Compound  Symmetry  Functional  Optical refractive index
SrYCuSeS$_{2}$  Cmcm  ML-HSE06  2.38
Np$_{2}$RuO$_{6}$  C2/c  ML-HSE06  2.51
RbScSe$_{2}$  R$\bar{3}$m  ML-r2SCAN and r2SCAN+rVV10  2.39
Al$_{4}$Pb$_{3}$O$_{12}$  P1  ML-HSE06  2.09
HfPo$_{3}$O$_{8}$  P$\bar{1}$  ML-HSE06  2.32
TbGdV2O8  P21/c  ML-r²SCAN  2.05
RbTlTe  Pnma  ML-HSE06  2.62
ordered Hf$_{0.25}$Ti$_{0.75}$O$_{2}$  P$\bar{1}$  ML-r²SCAN  2.47
Ca2RuO4  P4122  ML-r2SCAN and PBEsol+U  2.54
BaNdZnO$_{2}$(BO$_{3}$)  P4bm  ML-r2SCAN and HSE06  1.90
ZnScBiO$_{4}$  Imma  ML-HSE06  2.18
AlCr$_{9}$Cd$_{2}$Bi$_{4}$O$_{24}$  Cmc2$_{1}$  ML-r2SCAN+U and HSE06  2.34
NaInO2  R-3m  ML-r2SCAN, of the electrons alone, at long wavelengths  1.88
CaInTaS$_{5}$  P2$_{1}$  ML-r2SCANh, of the electrons alone, at long wavelengths  2.59
Cu$_{3}$Ta$_{7}$O$_{19}$  P6$_{3}$/m  ML-HSE06  2.30
BaAu$_{2}$SnTeS$_{3}$  P1  ML-HSE06  2.55
SrMgSbF  P4/nmm  ML-r2SCAN and r2SCAN+rVV10  2.54
MgAl$_{4}$O$_{7}$  C2/c  ML-r²SCAN  1.638
IrSbSe  C2  ML-r2SCAN and r2SCAN+rVV10  4.05
Sr$_{2}$BiAlS$_{5}$  Cmc2$_{1}$  ML-r2SCAN and r2SCAN+rVV10  2.45
Be$_{3}$Te$_{2}$Cl$_{2}$  I2$_{1}$3  ML-HSE06  2.13
Na$_{2}$GeSe$_{3}$  P$\bar{1}$  ML-HSE06  2.15
Cu$_{2}$MnO$_{3}$  Pmmn  ML-HSE06, on the structure from r2SCAN+U+rVV10, of the electrons alone, at long wavelengths  2.37
Ga$_{4}$TePb$_{2}$O$_{12}$  P4mm  ML-PBE0, of the electrons alone, at long wavelengths  2.09